formula  symmetry  method  result
RhLaTeO6  P-31c  ML-r2SCAN shifted to the HSE06 gap  refractive index at 589 nm (across c) 2.13
Pt15Ga15La6Sr4  P6_3/mmc  ML-r2SCAN  interband ε2 (5 eV) 7.50
Mg2Ag7Sn2  C2/m  ML-r2SCAN  reflectance (450 nm) 67.1 %
La12Mn4Ni3Sb2Rh9  I422  ML-r2SCAN  interband ε2 (0.5 eV) 56